Compound & Theory & Remark & Predicted Tauc gap [eV] \\
\hline
GeSeS glass (atomic ratio Ge:Se:S = 23:65:12) & ML-r2SCAN with HSE06's shift & a learned potential made the glass; this method failed a lab check & 1.83 \\
La–Zr–Al–Hf–O glass (12.5 at.% La, 9.5 at.% Zr, 7.7 at.% Al, 7 at.% Hf and 63.3 at.% O) & ML-r2SCAN with HSE06's shift & a learned potential made the glass; this method failed a lab check & 5.42 \\
Ti–Zr–Al–O glass (17.6 at.% Ti, 10 at.% Zr, 6.9 at.% Al and 65.5 at.% O) & ML-r2SCAN with HSE06's shift & a learned potential made the glass; this method failed a lab check & 4.21 \\
Si–Al–B–O glass (17.2 at.% Si, 13.5 at.% Al, 5.9 at.% B and 63.4 at.% O) & ML-r2SCAN with HSE06's shift & a learned potential made the glass; this method failed a lab check & 6.68 \\
AsSbTeS glass (atomic ratio As:Sb:Te:S = 12:40:32:16) & ML-r2SCAN with HSE06's shift & a learned potential made the glass; this method failed a lab check & 0.68 \\
Al–Ba–Ta–O glass (31 at.% Al, 4.3 at.% Ba, 3.9 at.% Ta and 60.7 at.% O) & ML-r2SCAN with HSE06's shift & a learned potential made the glass; this method failed a lab check & 5.42 \\
Zr–In–O–N glass (31.7 at.% Zr, 7 at.% In, 36.2 at.% O and 25.1 at.% N) & ML-r2SCAN with HSE06's shift & a learned potential made the glass; this method failed a lab check & 3.00 \\
amorphous Sn6Te56S38 & ML-r2SCAN with HSE06's shift & a learned potential made the glass; this method failed a lab check & 0.61 \\
Hf–B–P–O glass (17.7 at.% Hf, 12.5 at.% B, 4.5 at.% P and 65.3 at.% O) & ML-r2SCAN with HSE06's shift & a learned potential made the glass; this method failed a lab check & 5.97 \\
GaSeS glass (atomic ratio Ga:Se:S = 41:21:38) & ML-r2SCAN with HSE06's shift & a learned potential made the glass; this method failed a lab check & 2.22 \\
amorphous Al47B27Ge21Ti5 oxide & ML-r2SCAN with HSE06's shift & a learned potential made the glass; this method failed a lab check & 4.79 \\
Si–Sr–O–N glass (36.6 at.% Si, 4.1 at.% Sr, 23.8 at.% O and 35.6 at.% N) & ML-r2SCAN with HSE06's shift & a learned potential made the glass; this method failed a lab check & 4.88 \\